Estimated by a model fitted to DFT

{"formula": "HfO2", "sg": "Pca21", "case": "Sc on Hf's site next to interstitial Cu", "xc": "surrogate HSE06 hybrid DFT", "remark": "shallow levels aren't counted", "transition level ε(+2/+1) measured from the VBM [eV]": 0.75}
{"formula": "3C-SiC", "case": "diffusion of carbon-site tin via carbon vacancies, 2+ charge state", "xc": "ML-r2SCAN meta-GGA", "migration barrier [eV]": 7.23}